# A fitted model's guesses for real and hypothetical materials (not calculations)

OsClF₃ (No. 2) / ML-r²SCAN+rVV10 shifted to the HSE06 gap / refractive index at long wavelengths: 2.1